ML-r2SCAN predicts that Fr2RbYF6 (Fm-3m) has a Debye temp. of 187 K.

ML-r²SCAN+rVV10 predicts that Hf3SbS8 (No. 166) has a R at λ = 450 nm of 28.9 %.

ML-r²SCAN+rVV10 predicts that C12H14IrS4O4 (No. 43) has a modulus of elasticity of 14.2 GPa.

ML-r2SCAN predicts that ZrMg2PbO6 (No. 148) has a predicted direct gap E_g,dir with spin-orbit coupling included of 2.90 eV.